Predictions of a model fitted to DFT for possibly hypothetical materials (not first-principles results).

Calculations on CsPt2Al2 [R-3m] with ML-r2SCAN yield an interband contribution to ε_2 at 3 eV of 6.10.